Estimates, from a fitted model

Columns: ML-estimated Debye temperature [kelvins]; ML-estimated formation enthalpy per atom [eV/atom]; ML-estimated volume per atom [Å³ per atom]; ML-estimated shear modulus [GPa]; ML-estimated bulk modulus [GPa]
Mn3Ce2P5, 385 -1.1 17.59 63 94
Tm26Rh8In9, 200 -0.71 24.4 33.3 73
Sn3Ta, 216 -0.10 22.9 43.1 89
Fm-3m Pb0.86In0.14Te, 163 -0.36 33.2 21.7 38.7
MgPdSi, 355 -0.60 15.78 45.3 110
BiTlLu, 136 -0.49 28.1 20.7 51
Ba2Cu2Co(SeO)2, 225 -1.5 18.38 32.9 66
Mo0.8Ni0.2, 406 0.01 14.68 98 272
Sr0.4Ca0.6H2O2, 372 -2.0 11.26 20.3 32.4
I4/mcm Ru5Si1.83P1.17, 367 -0.46 13.04 98 240
ErNi2B2, 393 -0.57 11.85 73 164
Co2EuN2, 353 -0.61 12.51 66 99
Ru7C3, 458 0.10 11.31 116 312
Ir0.5742Fe0.0058Rh0.36Se2, 235 -0.44 18.88 44.4 115
Li2TaB2, 410 -0.37 12.68 52 70
IrNi2Cr2, 442 -0.09 12.25 115 205